A fitted model's guesses for possibly hypothetical materials (not calculations).

Pd2LaSiSb (space group I4mm, no. 107) was studied in ML-r2SCAN meta-GGA, where its shear modulus μ equals 46.3 GPa.
Within ML-r2SCAN meta-GGA, YNaCs2H6 (space group Fm-3m, no. 225) is found to have a shear modulus μ of 13.6 GPa.
Al3Cu2NiHfY2 (space group Amm2, no. 38) was studied in ML-r2SCAN meta-GGA, where its shear modulus μ equals 48.5 GPa.
Within ML-r2SCAN meta-GGA, Be6Ba2Mg (space group C2/m, no. 12) is found to have a shear modulus μ of 18.0 GPa.
Within ML-DFT (PBEsol), Sn6Ge (space group P4/mmm, no. 123) is found to have a shear modulus μ of 25.0 GPa.
Y3S4 (space group C2/m, no. 12) was studied in ML-r2SCAN meta-GGA, where its shear modulus μ equals 38.4 GPa.
Hf9Co6Mo7N36 (space group P4/nmm) was studied in ML-r2SCAN meta-GGA, where its shear modulus μ equals 124 GPa.
Bi12Rh3Nb (space group R-3, no. 148) was studied in ML-r2SCAN+rVV10, where its shear modulus μ equals 31.2 GPa.